Calculated results with some random noise added

compound	space group	case	functional	remark	result
monoclinic HfO2	P21/c	Ti_Hf-Y_Hf pair	approximate HSE06	-	-1/-2 charge-state transition energy above the VBM 4.13 eV
CdTe	F-43m	interstitial Mo atom carrying total charge +1, zinc-blende, unpaired electrons: 5	approximate r2SCAN	-	energy barrier for diffusion (excluding formation) (in all three dimensions) 0.26 eV
α-Al2O3	R-3c	Ca on Al's site next to F on O's site	approximate HSE06	-	+2/+1 charge-state transition energy above the VBM 0.73 eV
wurtzite AlN	-	boron on the aluminum site next to hafnium on the aluminum site	approximate HSE06	-	association energy for B_Al(+1) + Hf_Al(+1) → B_Al–Hf_Al(+2) 0.46 eV
HfSiO4	I41/amd	H_i defect immediately neighbouring an empty O lattice site	approximate HSE06	-	binding energy (positive if they attract) (v_O(+2) + H_i(+1) → v_O–H_i(+3)) -0.33 eV
silicon	-	In on Si's site next to interstitial Na	approximate HSE06	-	binding energy of the 0 complex 0.66 eV
MgO	Fm-3m	nearest-neighbor pair of a Sc_Mg substitution and B on the Mg site	approximate HSE06	-	location of ε(+2/+1) above the valence band edge 5.27 eV
BN	-	interstitial Ga carrying total charge +1, hexagonal	approximate r2SCAN	-	rate-limiting migration barrier (within the (0 0 1) plane) 0 eV
2H-WS2	P63/mmc	Nb occupying one W site as a nearest neighbour of one H atom in an interstitial position	approximate HSE06	-	neutral complex dissociation energy 1.45 eV
Hf0.5Zr0.5O2 in hafnia's polar orthorhombic form, with Hf and Zr in alternate (001) planes	-	W_Hf-O_i pair	approximate HSE06	-	energy of the -1/-2 transition below the conduction band bottom 1.42 eV
zircon, ZrSiO4	-	F on O's site next to N on O's site	approximate HSE06	F_O–N_O(+5) may not be converged; the host may rearrange around F_O–N_O(+5); N_O(+5) can rearrange into a lower defect; N_O(+5) may not be converged; the host may rearrange around N_O(+5)	binding energy evaluated at the valence band's top -1.61 eV
garnet Y3Al5O12	-	Ga_int, q = +1	approximate HSE06	-	migration barrier (in all three dimensions) 0.45 eV
β-Si3N4	-	vacant Si site with an extra O atom between lattice sites as its nearest neighbour	approximate HSE06	v_Si–O_i(0) can rearrange into a lower defect; v_Si–O_i can rearrange into a lower defect; v_Si can rearrange into a lower defect	binding energy (positive if they attract) (between neutral defects) 2.72 eV
4H-SiC	-	complex of phosphorus substituting for carbon and a H_i interstitial	approximate HSE06	-	transition level for +2/0 relative to the VBM 0.95 eV
wurtzite GaN	P63mc	nearest-neighbour pair of F at an interstitial site and substitutional Li on the Ga site	approximate HSE06	Li_Ga–F_i can rearrange into a lower defect	ε(-1/-2) − E_V 1.36 eV
zinc-blende GaP	-	Ar interstitial with charge 0	approximate HSE06	-	migration barrier (in all three dimensions) 0.94 eV
monoclinic ZrO2	P21/c	Nb at a site normally held by Zr immediately neighbouring Si at a site normally held by Zr	approximate HSE06	-	charge-neutral pair binding energy -0.08 eV
antiferrodistortive SrTiO3	-	single Sr vacancy next to an empty Sr lattice site	approximate HSE06	sensitive to the host's soft mode; the perfect host can distort, which the reference lacks; v_Sr–v_Sr(-4) may not be converged	binding energy (attraction positive) for v_Sr(-2) + v_Sr(-2) → v_Sr–v_Sr(-4) -0.5 eV
Si2N2O	-	F_N-V_N pair in charge state +3, orthorhombic	approximate r2SCAN	r2SCAN's barrier changed by -0.31 eV from the smaller supercell to the larger, so it may not be converged in the cell's size; The guest and the vacancy have formal charges of one sign, so they may repel, and be kept together only by the definition; At the highest saddle the closed shell isn't the lowest electronic state	migration barrier (along [0 1 0]) 4.16 eV
Nb	-	Cr_Nb + V_Nb complex, bcc	approximate r2SCAN	-	activation energy for migration (in all three dimensions) 1.2 eV
BeO	P63mc	Li migration by the vacancy mechanism, wurtzite, on Be's site, paired with a vacancy of Be, charge -3	approximate HSE06	The guest and the vacancy have formal charges of one sign, so they may repel, and be kept together only by the definition	migration barrier (within the (0 0 1) plane) 2.07 eV
InP	F-43m	interstitial Mg, q = +2, zinc-blende	approximate r2SCAN	-	energy barrier for diffusion (excluding formation) (in all three dimensions) 0.92 eV
ZnSe	-	-2 state of Ni_Zn with a neighbouring V_Zn, zinc-blende, unpaired electrons: 2	approximate r2SCAN	-	migration barrier (in all three dimensions) 0.95 eV
zinc-blende GaAs	-	O_As-H_i complex	approximate HSE06	-	ε(+2/0) − E_V 0.84 eV